Surrogate-model predictions

cubic Nb3Pt(100)/orthorhombic BaPd(010) stack / ML-estimated r2SCAN+rVV10 / work of separation per unit area 2 J/m^2
Fm-3m TbAs(100) on Pnnm RuP2(010) / ML-estimated r2SCAN+rVV10 (remark: this method failed a lab check: work of separation) / work of separation per unit area 1.3 J/m^2
cubic lithium iodide (100)/monoclinic bismuth diselenide (100) stack / ML-estimated r2SCAN+rVV10 / work of separation per unit area 0.3 J/m^2
cubic iron(110)/paraelectric barium aluminate (0001) stack / ML-estimated r2SCAN+rVV10 (remark: this method failed a lab check: work of separation) / work of separation per unit area 1.3 J/m^2